Surrogate-model predictions

crystal; method; remark; work of separation [J/m²]
I4/mcm TiSb2(110) on Pm-3m Ti3AlC(100); ML-r2SCAN+rVV10; -; 2.54
V(100) [Im-3m]/Ag2ZnSnS4(001) [I-42m]; ML-r2SCAN+rVV10; this method failed a lab check: work of separation; 3.74
ZnWO4(111) [P2/c]/LuNbO4(110) [C2/c]; ML-r2SCAN+rVV10; -; 1.08
LaNi2(100) [Fd-3m]/HoTl(100) [Pm-3m]; ML-r2SCAN+rVV10; -; 2.85
Al(100) [Fm-3m]/MgMoO4(110) [C2/m]; ML-r2SCAN+rVV10; this method failed a lab check: work of separation; 0.36
P63/mmc Ti3AlC2(0001) on Pn-3m SiC2N4(111); ML-r2SCAN+rVV10; this method failed a lab check: work of separation; 2.46
Dy2O3(110) [Ia-3]/Rb2Te(110) [Fm-3m]; ML-r2SCAN+rVV10; -; 0.58
Rh(111) on Ti-ended CaTiO3(010) (orthorhombic perovskite structure); ML-r2SCAN+rVV10; this method failed a lab check: a work of adhesion's change between two substrates; 1.6
CoB(210) [Pnma]/Co(100) [Fm-3m]; ML-r2SCAN+rVV10; -; 4.18
P-3m1 Co2AlSi2(0001) on P63/mmc Co(10-11); ML-r2SCAN+rVV10; -; 3.87
TaO2(100) [P4_2/mnm]/Mo2B(101) [I4/mcm]; ML-r2SCAN+rVV10; -; 2.52
BaPdS2(010) [Cmcm]/GeS(100) [Pnma]; ML-r2SCAN+rVV10; -; 0.46
Ti2GaN(0001) [P6_3/mmc]/ZnAl2O4(111) [Fd-3m]; ML-r2SCAN+rVV10; this method failed a lab check: work of separation; 3.57
Ca2ZnN2(001) [I4/mmm]/FeS2(100) [Pa-3]; ML-r2SCAN+rVV10; -; 0.84
Ni3Si(110) [Pm-3m]/SrMg2N2(10-11) [P-3m1]; ML-r2SCAN+rVV10; this method failed a lab check: work of separation; 1.95
Fm-3m Cu(110) on I4/m Ti5Te4(100); ML-r2SCAN+rVV10; -; 0.97
CoAl(100) [Pm-3m]/PtCoO2(11-20) [R-3m]; ML-r2SCAN+rVV10; -; 3.61
Os(0001) [P6_3/mmc]/LaB6(111) [Pm-3m]; ML-r2SCAN+rVV10; -; 3.42
BaTe(100) [Fm-3m]/Cs2TeCl6(110) [Fm-3m]; ML-r2SCAN+rVV10; -; 0.21
Ta(110) [Im-3m]/CuInO2(11-20) [R-3m]; ML-r2SCAN+rVV10; this method failed a lab check: work of separation; 3.44
Au(110) [Fm-3m]/SrHg(110) [Pm-3m]; ML-r2SCAN+rVV10; -; 2.53
MgWO4(110) [P2/c]/Rb2PtS2(001) [Immm]; ML-r2SCAN+rVV10; -; 0.59
TaB2(10-12) [P6/mmm]/Ni3P(100) [I-4]; ML-r2SCAN+rVV10; -; 4.26
Cmcm CrB(010) on P4/mmm CoPt(001); ML-r2SCAN+rVV10; -; 5.56
VB(010) [Cmcm]/GaSb(110) [F-43m]; ML-r2SCAN+rVV10; this method failed a lab check: work of separation; 2.91
NiSi(111) [Pnma]/NaRhO2(10-14) [R-3m]; ML-r2SCAN+rVV10; this method failed a lab check: work of separation; 2.36
RuAl(110) on B-ended MgB2(0001) (aluminium diboride structure); ML-r2SCAN+rVV10; this method has passed no lab check, and failed one on pairs that react; 5.13
HoHg(111) [Pm-3m]/Na(110) [Im-3m]; ML-r2SCAN+rVV10; -; 1.06
TiIr3(111) [Pm-3m]/SnS2(0001) [P-3m1]; ML-r2SCAN+rVV10; this method failed a lab check: work of separation; 2.08
Ag(001) on Nb2O5(100) (B-type pentoxide structure); ML-r2SCAN+rVV10; this method failed a lab check: a work of adhesion's change between two substrates; 0.87
Cmcm NiB(111) on Pm-3m TbMg(110); ML-r2SCAN+rVV10; -; 3.02
PrN(100) [Fm-3m]/AlN(11-20) [P6_3mc]; ML-r2SCAN+rVV10; -; 2.46